Values estimated by a neural network for materials that may not exist (not simulated directly)

compound & space group & method & spin-splitting energy ΔE (CB) [meV] \\
\hline
MgAuF5 & P-1 & ML-r2SCAN + spin-orbit coupling & 0 \\
GaTaF6 & Fm-3m & ML-r2SCAN + spin-orbit coupling & 0 \\
K4AlTl3Te3O17 & Pmm2 & ML-r2SCAN + spin-orbit coupling & 0 \\
AlNb3O9 & Pmc21 & ML-r2SCAN + spin-orbit coupling & 0 \\
Al2SiS5 & P2_1 & ML-r2SCAN + spin-orbit coupling & 0 \\
RbRhSeS & P21/m & ML-r2SCAN + spin-orbit coupling & 0 \\
C15H15N5O3Zn & P-1 & ML-r2SCAN + spin-orbit coupling & 0 \\
C7H5LaO7As & P-1 & ML-r2SCAN + spin-orbit coupling & 0 \\
Na2PSe2S & C2/m & ML-r2SCAN + spin-orbit coupling & 0 \\
Sr17Hf7PoO34 & Pc & ML-r2SCAN + spin-orbit coupling & 0 \\
Bi4SnS7 & P-3m1 & ML-r2SCAN + spin-orbit coupling & 0 \\
Na3(AsF6)F2 & C222 & ML-r2SCAN + spin-orbit coupling & 0 \\
ScAlF6 & R-3 & ML-r2SCAN + spin-orbit coupling & 0 \\
AgUO2(SeO3)F & P2_1/c & ML-r2SCAN + spin-orbit coupling & 0 \\
Sr3Sc2O5Cl2 & P2_1 & ML-r2SCAN + spin-orbit coupling & 0 \\
Ag7Hg9Ru2F33 & C2/m & ML-r2SCAN + spin-orbit coupling & 0 \\
HfHgO4 & P-1 & ML-r2SCAN + spin-orbit coupling & 0 \\
TlRe3S4Cl2 & Pnma & ML-r2SCAN + spin-orbit coupling & 0 \\
CdIn11Hg2I4Br13 & C2 & ML-r2SCAN + spin-orbit coupling & 14 \\
C6B14O9 & C2/c & ML-r2SCAN + spin-orbit coupling & 0 \\
PtO2N2 & R-3m & ML-r2SCAN + spin-orbit coupling & 0 \\
Ba2V2O7 & Cmc2_1 & ML-r2SCAN + spin-orbit coupling & 0 \\
CsRhSeS & R3m & ML-r2SCAN + spin-orbit coupling & 8 \\
In2CuRhCl6 & Fm-3m & ML-r2SCAN + spin-orbit coupling & 0 \\